# Estimates from a network trained on simulations for real and hypothetical materials (not simulated directly)

[ML-r2SCAN+rVV10] Dy₈Sr₃SbTe₄ (R3̄m): plasma energy ħω_p = 1.99 eV
[ML-HSE06 + spin-orbit coupling] Ga₀.₅In₀.₅P–In₀.₂₅Ga₀.₇₅As₀.₆₈₇₅Sb₀.₃₁₂₅ heterointerface on GaAs(001) (remark: this method failed a lab check): electron barrier from In₀.₅Ga₀.₅P into In₀.₂₅Ga₀.₇₅As₀.₆₈₇₅Sb₀.₃₁₂₅ = -0.28 eV